Machine-learning estimates, not calculations

- monoclinic HfO2, P in place of one O atom paired with Sc substituting for Hf: surrogate HSE06 energy lowering upon pairing, P_O(+3) + Sc_Hf(-1) → P_O–Sc_Hf(+2) 1.34 eV